Surrogate-model predictions

According to ML-r²SCAN+rVV10, Pt3Te4(0001) covered by ScNi2(100) has a work of separation of 2.2 J/m².

According to ML-r²SCAN+rVV10, CuGaSe2(101) covered by LiPd(10-11) (remark: this method failed a lab check: work of separation) has a work of separation of 1.6 J/m².

At the ML-r²SCAN+rVV10 level, Mo2B(101) covered by Ba3SnO(100) shows a work of separation of 2 J/m².

According to ML-r²SCAN+rVV10, Ir(111)/GaN(11−20) (remark: this method failed its lab check) has a work of separation of 2.2 J/m².